# A fitted model's guesses for real and hypothetical materials (not calculations)

Compound  Space group  Theory  Imaginary part of the relative permittivity at 633 nm
Ca4SnGe3Au8  P63/mmc  ML-r2SCAN meta-GGA  17.7
SbP3  Pmm2  ML-r2SCAN+rVV10  20.6
ScRhSn4  I4/mcm  ML-r2SCAN meta-GGA  25.9
Ba2AuBi2  C2/m  ML-r2SCAN+rVV10  16.1